# Surrogate-model predictions for materials that may not exist

1. amorphous P<sub>0.73</sub>W<sub>0.27</sub>O<sub>2.63</sub>: ML-r2SCAN+rVV10 (remark: a learned potential made the glass) ΔE<sub>form</sub> -2.20 eV/atom
2. Ga<sub>5</sub>As<sub>4</sub>P (No. 119): ML-r2SCAN and r2SCAN+rVV10 ε(0) 12.9
3. La<sub>4</sub>SnAs<sub>2</sub> (No. 122): ML-DFT (r2SCAN) ΔE<sub>f</sub> -1.33 eV/atom
4. Ni<sub>4</sub>CoO<sub>8</sub> (No. 12): ML-hybrid DFT (HSE06) estimated electronic band gap 1.60 eV
5. C<sub>26</sub>H<sub>34</sub>N<sub>2</sub>O<sub>4</sub> (No. 2): ML-r2SCAN+rVV10 rigidity modulus 5.5 GPa
6. SiB<sub>2</sub>S<sub>3</sub> (No. 166), P incorporated on the S sublattice: ML-r2SCAN+rVV10 with HSE06 band edges (remark: further charges may be stable) (+1/0) charge transition level above the VBM 0.12 eV
7. amorphous Si60Y26Sr14 oxynitride with 9% N: ML-hybrid DFT (HSE06) (remark: a learned potential made the glass) estimated E<sub>g</sub> (with band tails) 4.95 eV
8. amorphous Sb86Nb14 oxide: ML-r2SCAN+rVV10 (remark: a learned potential made the glass) ρ 5.52 g cm⁻³
9. ZnGaTaGeAs<sub>4</sub>(10-2) (No. 7): ML-DFT (r2SCAN) surface energy σ 0.65 J m⁻²
10. ScAg on InP (001): ML-DFT (r2SCAN) interface energy -1.23 J m⁻²
11. K<sub>2</sub>AlF<sub>7</sub> (No. 63): ML-r2SCAN+rVV10 estimated electronic band gap 3.21 eV
12. cubic ErAuSn (110)/cubic InP (110) junction: ML-r2SCAN+rVV10 (remark: this method failed a lab check) interface separation energy 1.62 J m⁻²
13. GdSi<sub>2</sub> on β-Ga<sub>2</sub>O<sub>3</sub> (100): ML-DFT (r2SCAN) interface energy -2.85 J m⁻²
14. Ba<sub>2</sub>LaFe<sub>2</sub>O<sub>6</sub>F (No. 129): ML-r2SCAN+U electron band mass 12.8 mₑ
15. AuMg2CrS4 (I-42m): ML-HSEsol (remark: without LO-TO splitting) highest-frequency Γ mode without LO–TO splitting 394 cm-1
16. AgZn<sub>2</sub>GaTe<sub>4</sub> (No. 121): ML-r2SCAN+rVV10 bulk modulus K 50.7 GPa